Estimates for ideal, clean interfaces

estimated r2SCAN+rVV10 run on Pm-3n V3Sb(100) covered by Pm-3n W(100) finished: ideal work of separation (W_sep) = 5.98 J m⁻²
estimated r2SCAN+rVV10 run on P-3m1 HfSe2(0001) on Cmcm InVO4(010) finished: ideal work of separation (W_sep) = 0.24 J m⁻²
estimated r2SCAN+rVV10 run on I4_122 CdAs2(100) covered by F-43m CdTe(111)B finished: ideal work of separation (W_sep) = 0.81 J m⁻²
estimated r2SCAN+rVV10 run on Pm-3m HfIr3(111) covered by P6_3/mmc CuS(0001) finished: ideal work of separation (W_sep) = 2.54 J m⁻²
estimated r2SCAN+rVV10 run on Fm-3m KI(110) covered by P4/mmm NbIr(100) (remark: this method failed a lab check: work of separation) finished: ideal work of separation (W_sep) = 0.91 J m⁻²
estimated r2SCAN+rVV10 run on F-43m AlP(111)A covered by R-3m YOF(0001) finished: ideal work of separation (W_sep) = 1.16 J m⁻²
estimated r2SCAN+rVV10 run on Cmce BaB2Se6(001) covered by P2_1/m ZrTe3(001) (remark: this method failed a lab check: work of separation) finished: ideal work of separation (W_sep) = 0.27 J m⁻²
estimated r2SCAN+rVV10 run on Im-3m Nb(100) on P4132 Nb3Al2C(100) finished: ideal work of separation (W_sep) = 4.59 J m⁻²
estimated r2SCAN+rVV10 run on Amm2 BaTiO3(100) covered by Fm-3m Al(111) (remark: this method failed a lab check: work of separation) finished: ideal work of separation (W_sep) = 1.37 J m⁻²
estimated r2SCAN+rVV10 run on P6_3mc ZnO(11-20) covered by Pnma IrGe(001) (remark: this method failed a lab check: work of separation) finished: ideal work of separation (W_sep) = 1.67 J m⁻²
estimated r2SCAN+rVV10 run on Fddd TiSi2(010) covered by Im-3m Nb(100) finished: ideal work of separation (W_sep) = 4.02 J m⁻²
estimated r2SCAN+rVV10 run on Fm-3m Au(100) on P6422 TaSi2(10-10) finished: ideal work of separation (W_sep) = 2.9 J m⁻²
estimated r2SCAN+rVV10 run on I-42m Cu2CdSnS4(001) covered by Fm-3m Co2FeAl(100) (remark: this method failed a lab check: work of separation) finished: ideal work of separation (W_sep) = 2.38 J m⁻²
estimated r2SCAN+rVV10 run on Pnma GdAlO3(100) covered by Fm-3m Au(111) (remark: this method failed a lab check: work of separation) finished: ideal work of separation (W_sep) = 1.05 J m⁻²
estimated r2SCAN+rVV10 run on P-62m TaN(10-10) covered by P6_3/mmc Ti3Al(20-21) finished: ideal work of separation (W_sep) = 5.25 J m⁻²
estimated r2SCAN+rVV10 run on I4_1/amd YPO4(100) covered by C2/m Ni3Sn4(20-1) (remark: this method failed a lab check: work of separation) finished: ideal work of separation (W_sep) = 0.5 J m⁻²
estimated r2SCAN+rVV10 run on Fm-3m Pt(111) on Pca21 Bi2MoO6(120) (remark: this method failed a lab check: work of separation) finished: ideal work of separation (W_sep) = 1.08 J m⁻²
estimated r2SCAN+rVV10 run on P6_3mc AlN(11-20) covered by R-3m Sr2NI(10-14) finished: ideal work of separation (W_sep) = 1.03 J m⁻²
estimated r2SCAN+rVV10 run on Pm-3m ThRh3(110) covered by I4/mcm Nb5Si3(110) finished: ideal work of separation (W_sep) = 5.01 J m⁻²
estimated r2SCAN+rVV10 run on R-3m GaGeTe(0001) covered by P-42_1c Pd4S(110) (remark: this method failed a lab check: work of separation) finished: ideal work of separation (W_sep) = 1.31 J m⁻²
estimated r2SCAN+rVV10 run on I4/mmm PbF4(001) covered by I-4 Cu2ZnGeTe4(001) finished: ideal work of separation (W_sep) = 1.84 J m⁻²
estimated r2SCAN+rVV10 run on P4/mmm TaRu(110) covered by Imma BaAg2(112) finished: ideal work of separation (W_sep) = 2.32 J m⁻²
estimated r2SCAN+rVV10 run on Pm-3n W(100) covered by Im-3m Nb(100) finished: ideal work of separation (W_sep) = 5.5 J m⁻²
estimated r2SCAN+rVV10 run on P4_2/mnm IrO2(110) covered by P6/mmm YCo5(11-21) finished: ideal work of separation (W_sep) = 3.37 J m⁻²